Rough figures, taken from calculations and perturbed at random

1. polar orthorhombic HfO2, S(i), q = -2: approximate r2SCAN migration barrier (along [0 0 1]) 1.36 eV
2. α-quartz SiO2, single As atom replacing Si directly beside N at a site normally held by O: approximate HSE06 transition level below conduction band (+1/0) 5.82 eV
3. corundum (Al2O3), Zr at a site normally held by Al with substitutional C on the O site as its nearest neighbour: approximate HSE06 +1/0 thermodynamic level (from VBM) 2.89 eV